* Be1 Co2 P2 (P-3m1, No. 164): ML-DFT-HSE06 predicted energy band gap 0.0 eV
* Sr4Te3Se (P2/c): ML-DFT-HSE06 predicted energy band gap 2.5 eV
* Cs2 Mn1 Sb2 (C2/m, No. 12): ML-DFT-HSE06 predicted energy band gap 0.7 eV
* Ba1 O3 S1 (Pm, No. 6): ML-DFT-HSE06 predicted energy band gap 5.8 eV
* RbPO2(IrO4)·3H2O (P21, No. 4): ML-DFT-HSE06 predicted energy band gap 2.2 eV
* Bi1 P1 Pd4 Sb2 (P2/m, No. 10): ML-DFT-HSE06 predicted energy band gap 0.0 eV
* Gd1 K2 P2 S7 (C2, No. 5): ML-DFT-HSE06 predicted energy band gap 3.3 eV
* AlIr2O6 (P42/mnm): ML-DFT-HSE06 predicted energy band gap 0.2 eV
* Cu3 Fe2 Sc4 Te12 (P1, No. 1): ML-DFT-HSE06 predicted energy band gap 0.0 eV
* SrCaBe4Sb4 (Amm2): ML-DFT-HSE06 predicted energy band gap 0.4 eV
* F34 Ni4 Np3 Sr6 (P212121, No. 19): ML-DFT-HSE06 predicted energy band gap 2.7 eV
* CuCd2GeS4 (Pmn21): ML-HSE06+D3 predicted energy band gap 0.0 eV
* Bi2 Cs6 O19 Sb6 (R-3m, No. 166): ML-DFT-HSE06 predicted energy band gap 2.9 eV
* As3 Fe1 Ga2 O12 (C2, No. 5): ML-DFT-HSE06 predicted energy band gap 4.7 eV
* Al3 K2 Na1 Sn15 (P1, No. 1): ML-DFT-HSE06 predicted energy band gap 0.8 eV
* B12 Pb3 Ti4 V1 Zr12 (R-3m, No. 166): ML-DFT-HSE06 predicted energy band gap 0.0 eV
* Cr2 Fe1 O7 Pb1 (P1, No. 1): ML-DFT-HSE06 predicted energy band gap 1.9 eV
* Cs1 Ga1 O6 Se2 (C2/m, No. 12): ML-DFT-HSE06 predicted energy band gap 5.7 eV
* As2 I2 Te1 (P21/c, No. 14): ML-DFT-HSE06 predicted energy band gap 1.7 eV
* C8H5ClO3 (P21/c, No. 14): ML-DFT-HSE06 predicted energy band gap 3.5 eV
* Li1 Mg2 N5 Sr1 Ti2 (Iba2, No. 45): ML-DFT-HSE06 predicted energy band gap 2.6 eV
* Mg1 O5 S2 (Pbcn, No. 60): ML-DD-r²SCANH with spin-orbit coupling predicted energy band gap 7.5 eV
* Rb3LaS3 (P21/m): ML-DFT-HSE06 predicted energy band gap 3.3 eV
* Ga2 Se1 Te1 (P-6m2, No. 187): ML-DD-r²SCANH with spin-orbit coupling predicted energy band gap 1.2 eV
* In1 S3 Y1 (P21/m, No. 11): an ML model of an optimally tuned hybrid with spin-orbit coupling predicted energy band gap 3.6 eV
* Bi13 Sb7 Sr3 (R32, No. 155): ML-DFT-HSE06 predicted energy band gap 0.0 eV
* La2 Te3 (R-3m, No. 166): ML-DFT-HSE06 predicted energy band gap 1.9 eV
* C20H28CuP10O8 (P-1, No. 2): ML-DFT-HSE06 predicted energy band gap 3.2 eV
* As1 Sb1 Sn1 Zn1 (Cc, No. 9): ML-GW (G0W0 from HSE06) predicted energy band gap 0.6 eV
* Cu1 Mg1 O5 Ti1 (Cc, No. 9): ML-DFT-HSE06 predicted energy band gap 1.6 eV
* Bi1 F7 Sn1 (P21/c, No. 14): ML-DFT-HSE06 predicted energy band gap 5.7 eV
* Ag7 Cd1 In8 Te16 (I-4, No. 82): ML-HSEsol predicted energy band gap 0.0 eV